Output of a DFT surrogate for materials that may not exist (not calculations).

Crystal; Space group; Functional; E_form [eV per atom]
Y4ScAg; I422; ML-r2SCAN meta-GGA; -0.03